Calculated results with some random noise added

At the approximate DFT-HSE06 level, S on O's site in monoclinic HfO2 (P21/c) (remark: S_O(+8) may not be converged; the host may rearrange around S_O(+6); S_O(+6) may not be converged) shows a (6+/8+) transition level above the valence band of 0.34 eV.